Estimated by a model fitted to DFT

Fm-3m TiC(100)/Pm-3m Ni3Ge(100) interface
functional: ML-estimated r2SCAN+rVV10
W_sep: 4.13 J/m2

Cr(110) bonded to V-terminated V3Si(001)
functional: ML-estimated r2SCAN+rVV10
remark: this method has passed no lab check, and failed one on pairs that react
W_sep: 4.15 J/m2

Hf(0001) bonded to zinc blende-structured BN(110)
functional: ML-estimated r2SCAN+rVV10
remark: this method failed its lab check
W_sep: 2.8 J/m2

P4/mmm FePd(101) on Pm-3m HfIr3(111)
functional: ML-estimated r2SCAN+rVV10
W_sep: 4.47 J/m2

Pnma BaH2(001) on Pnma LaAsTe(101)
functional: ML-estimated r2SCAN+rVV10
W_sep: 0.92 J/m2

P63/mmc Cd(0001) on Pnma Pd3B(001)
functional: ML-estimated r2SCAN+rVV10
W_sep: 2.26 J/m2

P6/mmm SrPd5(10-10)/Pnma BaCu2Se2(100) interface
functional: ML-estimated r2SCAN+rVV10
remark: this method failed a lab check: work of separation
W_sep: 2.53 J/m2

P4/nmm BiOBr(001)/P-4m2 Si3Ge(110) [diamond structure (100)] interface
functional: ML-estimated r2SCAN+rVV10
W_sep: 0.32 J/m2

P4/nmm PbClF(001)/Pnma SrZrO3(010) interface
functional: ML-estimated r2SCAN+rVV10
W_sep: 0.72 J/m2

P4/mbm Nb3Si2(100) on R-3m SrZrN2(10-14)
functional: ML-estimated r2SCAN+rVV10
remark: this method failed a lab check: work of separation
W_sep: 2.36 J/m2

Pm-3n Mo3Ge(100)/P63/mmc Ti2AlN(0001) interface
functional: ML-estimated r2SCAN+rVV10
W_sep: 4.9 J/m2

P3121 Te(10-10)/R-3m LiCoO2(0001) interface
functional: ML-estimated r2SCAN+rVV10
W_sep: 0.49 J/m2

P42/mnm MgH2(100)/R3m GeTe(11-20) interface
functional: ML-estimated r2SCAN+rVV10
W_sep: 0.68 J/m2

I4/m Zr5Te4(110)/Pm-3m KTaO3(110) interface
functional: ML-estimated r2SCAN+rVV10
remark: this method failed a lab check: work of separation
W_sep: 1 J/m2

I41md NbAs(101)/P63/mmc MoTe2(0001) interface
functional: ML-estimated r2SCAN+rVV10
remark: this method failed a lab check: work of separation
W_sep: 0.54 J/m2

Pnnm FeP2(010)/R-3 MgPdF6(0001) interface
functional: ML-estimated r2SCAN+rVV10
W_sep: 3.06 J/m2

P6/mmm LaGa2(0001) on P6/mmm BaAg5(0001)
functional: ML-estimated r2SCAN+rVV10
W_sep: 1.82 J/m2

Pm-3m YAg(110)/P21/m HfSe3(10-1) interface
functional: ML-estimated r2SCAN+rVV10
remark: this method failed a lab check: work of separation
W_sep: 2.78 J/m2

Ga(010) bonded to ZrSiO4(101)
functional: ML-estimated r2SCAN+rVV10
remark: this method failed a lab check: a work of adhesion's change between two substrates
W_sep: 1.15 J/m2

I4/mcm Mo5Si3(110)/R-3m RbHoSe2(10-11) interface
functional: ML-estimated r2SCAN+rVV10
remark: this method failed a lab check: work of separation
W_sep: 1.34 J/m2

Fm-3m VN(100) on Pm-3m ThTe(111)
functional: ML-estimated r2SCAN+rVV10
W_sep: 1.94 J/m2

P63/mmc Ta2GaC(0001) on I4/mmm Hf3Te2(001)
functional: ML-estimated r2SCAN+rVV10
W_sep: 1.74 J/m2

I4/mcm Cr5B3(001)/Fd-3m LaRh2(100) interface
functional: ML-estimated r2SCAN+rVV10
W_sep: 4.27 J/m2

P4/mmm FeNi(101) on Pmna PdP2O6(210)
functional: ML-estimated r2SCAN+rVV10
remark: this method failed a lab check: work of separation
W_sep: 1.8 J/m2

Fm-3m YH2(110)/R-3m PdCoO2(0001) interface
functional: ML-estimated r2SCAN+rVV10
W_sep: 4.42 J/m2

Cmc21 Bi2GeO5(100) on I41/amd TiO2(101)
functional: ML-estimated r2SCAN+rVV10
W_sep: 1.31 J/m2

I4/mmm Bi2O2Te(112)/R-3m NaLuS2(0001) interface
functional: ML-estimated r2SCAN+rVV10
W_sep: 0.77 J/m2

Pm-3n V3Si(100) on Pm-3m PrHg(111)
functional: ML-estimated r2SCAN+rVV10
W_sep: 2.65 J/m2

CuAu(101) bonded to Ni2B(101)
functional: ML-estimated r2SCAN+rVV10
remark: this method has passed no lab check, and failed one on pairs that react
W_sep: 3.27 J/m2

P63/mmc Nb2AlC(0001)/Pm-3m MgPd(100) interface
functional: ML-estimated r2SCAN+rVV10
W_sep: 4.14 J/m2

I4/mcm CuAl2(211)/P63/mmc WSe2(0001) interface
functional: ML-estimated r2SCAN+rVV10
remark: this method failed a lab check: work of separation
W_sep: 0.51 J/m2

Pm-3m YbIn(111)/R-3m Cs2O(0001) interface
functional: ML-estimated r2SCAN+rVV10
remark: this method failed a lab check: work of separation
W_sep: 0.49 J/m2